Estimated by a model fitted to DFT

{"compound": "monoclinic HfO2", "system": "F–C defect pair (F_i–C_i)", "method": "surrogate DFT-HSE06", "binding energy (positive if they attract) (C_i(+2) + F_i(-1) → C_i–F_i(+1)) [eV]": 1.48}
{"compound": "quartz (SiO2)", "space_group": "No. 154", "system": "Lu–C defect pair (LuSi–CO)", "method": "surrogate DFT-HSE06", "binding energy (positive if they attract) (between neutral defects) [eV]": 2.65}
{"compound": "4H-SiC", "system": "Mg–B defect pair (MgSi–BC)", "method": "surrogate DFT-HSE06", "binding energy (positive if they attract) (Fermi level at the conduction band's bottom) [eV]": -1.76}
{"compound": "Si-I", "system": "Ni–Ni defect pair (Ni_i–Ni_i)", "method": "ML-estimated DFT-HSE06", "binding energy (positive if they attract) (between neutral defects) [eV]": 0.12}
{"compound": "Cu2O", "space_group": "No. 224", "system": "Cl–Fe defect pair (Cl_i–Fe_Cu)", "method": "estimated DFT-HSE06", "binding energy (positive if they attract) (Fe_Cu(+1) + Cl_i(0) → Fe_Cu–Cl_i(+1)) [eV]": 0.48}
{"compound": "cubic Y2O3", "space_group": "No. 206", "system": "Si–B defect pair (SiY–BY)", "method": "ML-predicted DFT-HSE06", "binding energy (positive if they attract) (B_Y(-2) + Si_Y(-1) → B_Y–Si_Y(-3)) [eV]": 1}
{"compound": "baddeleyite (ZrO2)", "system": "F–P defect pair (F_i–P_Zr)", "method": "surrogate DFT-HSE06", "binding energy (positive if they attract) (P_Zr(+1) + F_i(-1) → P_Zr–F_i(0)) [eV]": 0.86}
{"compound": "monoclinic Ga2O3", "system": "vacancy–Ba defect pair (VGa–BaGa)", "method": "ML-predicted DFT-HSE06", "binding energy (positive if they attract) (Ba_Ga(-1) + v_Ga(-1) → Ba_Ga–v_Ga(-2)) [eV]": 1.21}
{"compound": "HfSiO4", "space_group": "No. 141", "system": "Si–Cu defect pair (SiHf–CuHf)", "method": "surrogate DFT-HSE06", "binding energy (positive if they attract) (Cu_Hf(-3) + Si_Hf(-2) → Cu_Hf–Si_Hf(-5)) [eV]": -1.23}
{"compound": "wurtzite ZnO", "system": "Na–C defect pair (Na_i–C_Zn)", "method": "ML-predicted DFT-HSE06", "binding energy (positive if they attract) (between neutral defects) [eV]": 0.8}
{"compound": "InGaZnO4", "space_group": "No. 10", "system": "Y–Hf defect pair (YGa–HfGa), ordered mixed crystal", "method": "surrogate DFT-HSE06", "binding energy (positive if they attract) (Hf_Ga(+1) + Y_Ga(0) → Hf_Ga–Y_Ga(+1)) [eV]": 0.16}
{"compound": "alpha-Al2O3", "space_group": "No. 167", "system": "Ga–Br defect pair (GaAl–BrO)", "method": "ML-estimated DFT-HSE06", "binding energy (positive if they attract) (between neutral defects) [eV]": 1.21}
{"compound": "wurtzite AlN", "system": "Y–W defect pair (YAl–WAl)", "method": "surrogate DFT-HSE06", "binding energy (positive if they attract) (W_Al(+3) + Y_Al(0) → W_Al–Y_Al(+3)) [eV]": 0.06}
{"compound": "rutile TiO2", "system": "Mn–F defect pair (Mn_i–F_O)", "method": "estimated DFT-HSE06", "binding energy (positive if they attract) (F_O(+1) + Mn_i(+4) → F_O–Mn_i(+5)) [eV]": -0.13}
{"compound": "BN", "space_group": "F-43m", "system": "Ca on B's site next to a vacancy of N", "method": "ML-estimated DFT-HSE06", "binding energy (positive if they attract) (Ca_B(0) + v_N(+2) → Ca_B–v_N(+2)) [eV]": 5.03}
{"compound": "ZB InP", "system": "Sn–As defect pair (SnIn–AsIn)", "method": "estimated DFT-HSE06", "binding energy (positive if they attract) (As_In(0) + Sn_In(+1) → As_In–Sn_In(+1)) [eV]": 0.14}
{"compound": "cubic GaSb", "system": "F–Al defect pair (FSb–AlGa)", "method": "ML-DFT-HSE06", "binding energy (positive if they attract) (Al_Ga(0) + F_Sb(0) → Al_Ga–F_Sb(0)) [eV]": 0.55}
{"compound": "CaF2", "space_group": "Fm-3m", "system": "Na on Ca's site next to Si on Ca's site", "method": "ML-DFT-HSE06", "binding energy (positive if they attract) (Na_Ca(0) + Si_Ca(+2) → Na_Ca–Si_Ca(+2)) [eV]": 0.61}
{"compound": "bixbyite In2O3", "space_group": "No. 206", "system": "W–Te defect pair (WIn–TeO)", "method": "ML-predicted DFT-HSE06", "binding energy (positive if they attract) (Fermi level at the conduction band's bottom) [eV]": 0.56}
{"compound": "hexagonal GaN", "system": "Mo–Mn defect pair (MoGa–MnGa)", "method": "ML-DFT-HSE06", "binding energy (positive if they attract) (Fermi level at the conduction band's bottom) [eV]": 0.38}
{"compound": "beta-Si3N4", "space_group": "P63/m", "system": "Ba on Si's site next to Y on Si's site", "method": "estimated DFT-HSE06", "binding energy (positive if they attract) (Ba_Si(0) + Y_Si(-1) → Ba_Si–Y_Si(-1)) [eV]": 0.97}
{"compound": "2H-MoS2", "space_group": "P63/mmc", "system": "Sc on Mo's site next to Sn on Mo's site", "method": "ML-DFT-HSE06", "binding energy (positive if they attract) (Sc_Mo(-2) + Sn_Mo(-1) → Sc_Mo–Sn_Mo(-3)) [eV]": -0.55}
{"compound": "zinc-blende SiGe", "space_group": "F-43m", "system": "interstitial Be next to interstitial H, an ordered alloy", "method": "ML-estimated DFT-HSE06", "binding energy (positive if they attract) (between neutral defects) [eV]": 1.18}
{"compound": "HfZrO4", "space_group": "Pc", "system": "La on Hf's site next to Lu on Zr's site, an ordered alloy", "method": "ML-estimated DFT-HSE06", "binding energy (positive if they attract) (between neutral defects) [eV]": 0.72}